Formula & Symmetry & Theory & Poisson's ratio σ \\
\hline
Ir4MgP3 & P4/mmm, #123 & ML-r²SCAN & 0.33 \\
Pt4AgNbSc2La & Cmmm, #65 & ML-r²SCAN & 0.37 \\